Estimated by a model fitted to DFT

ML-predicted r2SCAN+rVV10 predicts that HoTl(110) [Pm-3m] on top of Ag(111) [Fm-3m] has an ideal work of separation (W_sep) of 1.96 J/m2.
ML-predicted r2SCAN+rVV10 gives CuZn(110) on HfN(110) (rock salt structure) (remark: this method has passed no lab check, and failed one on pairs that react) a separation work of 2.76 J/m2.
ML-predicted r2SCAN+rVV10 gives R-3m NaHF2(01-12) on Imma BaPbO3(121) an ideal work of separation (W_sep) of 0.71 J/m2.
ML-predicted r2SCAN+rVV10 predicts that ZrRh3(110) [Pm-3m] on top of Ti2GaN(0001) [P6_3/mmc] has an ideal work of separation (W_sep) of 5.42 J/m2.
ML-predicted r2SCAN+rVV10 gives Pnma Cr3C(010) on P-3m1 Ta2C(10-10) an ideal work of separation (W_sep) of 6.83 J/m2.
ML-predicted r2SCAN+rVV10 predicts that Cu3Al(001) [Pmmn] on top of PdCoO2(01-12) [R-3m] has an ideal work of separation (W_sep) of 2.18 J/m2.
ML-predicted r2SCAN+rVV10 predicts that Fm-3m MgSe(100) on Fd-3m ZnGa2O4(100) has an ideal work of separation (W_sep) of 1.22 J/m2.
ML-predicted r2SCAN+rVV10 predicts that In(110) [I4/mmm] on top of HfSiO4(101) [I4_1/amd] (remark: this method failed a lab check: work of separation) has an ideal work of separation (W_sep) of 0.95 J/m2.
ML-predicted r2SCAN+rVV10 predicts that the Pb(111)–Al-terminated Nb2AlC(0001) (211 MAX type) interface (remark: this method has passed no lab check, and failed one on pairs that react) has a separation work of 1.59 J/m2.
ML-predicted r2SCAN+rVV10 gives Fm-3m Rh(110) on I-42d CuBSe2(101) (remark: this method failed a lab check: work of separation) an ideal work of separation (W_sep) of 2.58 J/m2.
ML-predicted r2SCAN+rVV10 gives ScPd3(110) [Pm-3m] on top of VN(100) [Fm-3m] an ideal work of separation (W_sep) of 2.35 J/m2.
ML-predicted r2SCAN+rVV10 gives CaAg(010) [Cmcm] on top of IrF3(10-11) [R-3c] (remark: this method failed a lab check: work of separation) an ideal work of separation (W_sep) of 3.86 J/m2.
ML-predicted r2SCAN+rVV10 gives the RuAl(110)–MoN(10−11) (δ-MoN type) interface (remark: this method has passed no lab check, and failed one on pairs that react) a separation work of 3.77 J/m2.
ML-predicted r2SCAN+rVV10 predicts that RuAl(110) [Pm-3m] on top of LaTe(100) [Fm-3m] has an ideal work of separation (W_sep) of 2.09 J/m2.
ML-predicted r2SCAN+rVV10 predicts that Ibam Ti6Ge5(010) on Fd-3m LaPt2(100) has an ideal work of separation (W_sep) of 2.83 J/m2.
ML-predicted r2SCAN+rVV10 predicts that P6/mmm NbAu2(11-20) on P63/mmc WSe2(0001) (remark: this method failed a lab check: work of separation) has an ideal work of separation (W_sep) of 1.09 J/m2.
ML-predicted r2SCAN+rVV10 predicts that the NiAl(110)–GeO2(110) (rutile structure) interface (remark: this method failed a lab check: a work of adhesion's change between two substrates) has a separation work of 1.43 J/m2.
ML-predicted r2SCAN+rVV10 predicts that TaN(10-11) [P-6m2] on top of MgBe2N2(0001) [P-3m1] (remark: this method failed a lab check: work of separation) has an ideal work of separation (W_sep) of 1.93 J/m2.
ML-predicted r2SCAN+rVV10 predicts that Cu6Sn5(001) [C2/c] on top of AlSb(110) [F-43m] (remark: this method failed a lab check: work of separation) has an ideal work of separation (W_sep) of 1.23 J/m2.
ML-predicted r2SCAN+rVV10 gives LuPd(111) [Pm-3m] on top of ThGe(100) [Fm-3m] an ideal work of separation (W_sep) of 2.16 J/m2.
ML-predicted r2SCAN+rVV10 gives HoRh(111) [Pm-3m] on top of CdSe(0001)A [P6_3mc] (remark: this method failed a lab check: work of separation) an ideal work of separation (W_sep) of 2.04 J/m2.
ML-predicted r2SCAN+rVV10 predicts that Na(110) [Im-3m] on top of NdSb(100) [Fm-3m] has an ideal work of separation (W_sep) of 0.58 J/m2.
ML-predicted r2SCAN+rVV10 gives the Ba(110)–B-terminated ReB2(0001) (rhenium diboride type) interface (remark: this method has passed no lab check, and failed one on pairs that react) a separation work of 2.35 J/m2.
ML-predicted r2SCAN+rVV10 gives the Ti(0001)–ZrN(001) (rock salt type) interface (remark: this method has passed no lab check, and failed one on pairs that react) a separation work of 3.43 J/m2.
ML-predicted r2SCAN+rVV10 predicts that Co2FeAl(110) [Fm-3m] on top of Ta2C(01-11) [P-3m1] has an ideal work of separation (W_sep) of 3.91 J/m2.
ML-predicted r2SCAN+rVV10 predicts that the Fe(110)–HfGeO4(112) (scheelite type) interface (remark: this method failed a lab check: a work of adhesion's change between two substrates) has a separation work of 2.31 J/m2.
ML-predicted r2SCAN+rVV10 predicts that V(100) [Im-3m] on top of Cu2HgSiS4(010) [Pmn2_1] (remark: this method failed a lab check: work of separation) has an ideal work of separation (W_sep) of 3.43 J/m2.
ML-predicted r2SCAN+rVV10 gives PtSn(10-11) [P6_3/mmc] on top of MnIr(110) [P4/mmm] an ideal work of separation (W_sep) of 3.36 J/m2.
ML-predicted r2SCAN+rVV10 gives Im-3m Mo(111) on Cmcm ScSi(001) an ideal work of separation (W_sep) of 3.68 J/m2.
ML-predicted r2SCAN+rVV10 gives LiNbO2(0001) [P6_3/mmc] on top of Ca2GeO4(010) [Pnma] an ideal work of separation (W_sep) of 1.51 J/m2.
ML-predicted r2SCAN+rVV10 gives CuAl2(211) [I4/mcm] on top of ScS(100) [Fm-3m] an ideal work of separation (W_sep) of 1.37 J/m2.
ML-predicted r2SCAN+rVV10 gives SrGa2Te4(010) [Cccm] on top of MoSe2(0001) [P6_3/mmc] an ideal work of separation (W_sep) of 0.31 J/m2.